{"formula": "Ga3BeLiAs4", "sg": "I222", "xc": "ML-r2SCAN", "bulk modulus [GPa]": 67}
{"formula": "V3LaO6", "sg": "P21/c", "xc": "ML-r²SCAN+U and HSE06", "static dielectric constant": 19.7}
{"formula": "amorphous Si0.873N0.127:H (45 at.% H, density 2.264 g/cm³)", "xc": "ML-r²SCAN+rVV10", "remark": "a learned potential made the glass", "formation energy [eV/atom]": 0.08}
{"formula": "Hf2Sn4Ru2OF", "sg": "C2/m", "xc": "ML-r2SCAN", "bulk modulus [GPa]": 106}
{"formula": "amorphous Si-Ge (29 at.% Ge, balance Si)", "xc": "ML-r²SCAN with HSE06's shift", "remark": "a learned potential made the glass; this method failed a lab check", "estimated Tauc gap [eV]": 1.17}
{"formula": "BeV2SiO8", "sg": "P-3", "xc": "ML-r2SCAN", "static dielectric constant": 8.2}
{"formula": "C18H26N2O10P2", "sg": "P-1", "case": "(01-1) slab", "xc": "ML-r2SCAN", "surface energy [J/m2]": 0.12}
{"formula": "ZnCa2As2", "sg": "P3m1", "xc": "ML-HSE06 with spin-orbit coupling where it matters, averaged at 300 K, over all directions", "mean hole mass in HSE06 [mₑ]": 0.35}